Estimates for ideal, clean interfaces

{"compound": "NiSi2(111) on a Si(110) substrate", "method": "ML-r²SCAN+rVV10", "remark": "this method failed a lab check: work of separation", "work of separation (WoS) [J m-2]": 2.07}